# ML estimates for real and hypothetical materials (not simulated directly)

[an ML model of the study of adsorption in HSE06 (starting from r2SCAN's structures)] ReRu3W2O14 (R3m), (11-23) surface: HSE06 adsorption energy of CO = -2.13 eV
[ML-hybrid DFT (HSE06)] Ni3ClF3 (P-1): estimated bandgap = 3.58 eV
[ML-r2SCAN+rVV10] F-43m ErNiSb(100) on Pnma MoO3(100) (remark: this method failed a lab check): work per unit area to separate the interface into two free surfaces = 1.65 J m⁻²
[ML-r2SCAN+rVV10] AlSe2 homobilayer (remark: this method failed a lab check): energy per unit area required to separate the layers = 0.286 J m⁻²
[an ML model of a dielectric-dependent hybrid with spin–orbit coupling] interface of β-Al0.25In0.5Ga1.25O3 with β-AlGa0.5In0.5O3, (001) orientation, at the in-plane lattice constant of β-AlGaO3 (remark: this method failed a lab check): valence band offset (β-Al0.25In0.5Ga1.25O3 relative to β-AlIn0.5Ga0.5O3) = 0.16 eV
[ML-DFT (r2SCAN)] Sm2ScCrO6 (No. 162), V_O^{0}, μ_O at the O-rich limit: formation energy E_f = 6.02 eV
[an ML model of a dielectric-dependent hybrid with spin–orbit coupling] β-Al0.5In0.25Ga1.25O3/β-Al0.75Ga1.25O3 on β-AlGaO3(010) (remark: this method failed a lab check): valence band offset (β-Al0.5In0.25Ga1.25O3 relative to β-Al0.75Ga1.25O3) = 0.13 eV
[ML-r2SCAN+rVV10] Zn3O2(CO3) (No. 10): G = 45.8 GPa